Surrogate-model predictions

cubic CdS (110) covered by TaB (001); surrogate r²SCAN+rVV10 (remark: this method failed a lab check: work of separation); work per unit area to separate the interface into two free surfaces: 1.86 J/m²
Nb(110) on Y2SiO5(001) (X2 oxyorthosilicate structure); surrogate r²SCAN+rVV10 (remark: this method failed a lab check: a work of adhesion's change between two substrates); reversible work per unit area to separate the interface into two free surfaces: 1.41 J/m²